Hf2NiAl3 in P63/mmc was studied in ML-r²SCAN, where its magnetisation equals 0.158 T.

Within ML-r2SCAN+rVV10, a Co2MnAl(110)/AgScSe2(10-12) junction, fit 4 is found to have a shortest distance across of 2.38 Å.